These calculated values have been blurred a little, so none is exact

With approximate HSE06, we obtain for Sn at a Hf site next to Sr on the Hf site in monoclinic HfO2 (remark: the host may rearrange around Sn_Hf–Sr_Hf(0); the host may rearrange around Sr_Hf(0)) a binding energy of the complex formed via Sn_Hf(0) + Sr_Hf(0) → Sn_Hf–Sr_Hf(0) of 0.45 eV.
With approximate HSE06, we obtain for B on Si's site next to C on Si's site in 4H-SiC [P63mc] a transition level above valence band (0/-1) of 0.31 eV.